Fe2As13S5 (P-1), S_As + As_S antisite pair, charge: 0; ML-DFT (r2SCAN); total energy change on exchanging the positions of two nearby atoms: 0.57 eV
V5Ge3 (I4/mcm), Ge/V site exchange, charge: 0; ML-DFT (r2SCAN); total energy change on exchanging the positions of two nearby atoms: 2.89 eV
Gd2Si2O7 (C2/m), Si and Gd on each other's sites, charge: 0; ML-DFT (r2SCAN); total energy change on exchanging the positions of two nearby atoms: 4.65 eV
Li3AgZn (P21/m), Li_Ag + Ag_Li antisite pair, charge: 0; ML-DFT (r2SCAN); total energy change on exchanging the positions of two nearby atoms: 0.19 eV